formula & functional & n-type Schottky barrier [eV] \\
\hline
MgF$_2$(100)–W(110) interface & ML-r2SCAN+rVV10 with HSE06 band edges & 2.86 \\